Calculated results with some random noise added

β-Ga2O3 [C2/m], Be on Ga's site next to Li on Ga's site / approximate HSE / association energy (positive = bound) for n-type limit, EF = Ec -0.61 eV
4H-SiC [P63mc, hexagonal], pair made of a Si vacancy and a Sc substitutional on Si / approximate HSE (remark: Sc_Si–v_Si(-1) can rearrange into a lower defect; Sc_Si–v_Si can rearrange into a lower defect; v_Si can rearrange into a lower defect) / association energy (positive = bound) for Sc_{Si} (q = -1) + V_{Si} (q = 0) → (Sc_{Si}–V_{Si}) (q = -1) 0.52 eV
α-Al2O3 [R-3c], Ga on Al's site next to Zn on Al's site / approximate HSE (remark: some electrons of Ga_Al–Zn_Al(-3) may be the host's own; some electrons of Ga_Al(-2) may be the host's own) / association energy (positive = bound) for Ga_{Al} (q = -2) + Zn_{Al} (q = -1) → (Ga_{Al}–Zn_{Al}) (q = -3) -1.22 eV
HfO2 [Pca21, orthorhombic], pair made of H in an interstitial position and a Ta substitutional on Hf / approximate HSE / association energy (positive = bound) for neutral defects 2.61 eV